Machine-learning estimates, not calculations

At the ML-predicted HSE level, the (Fe_Hf + V_Hf) complex in monoclinic HfO2 (remark: shallow levels aren't counted) shows a transition level above valence band (-3/-4) of 2.4 eV.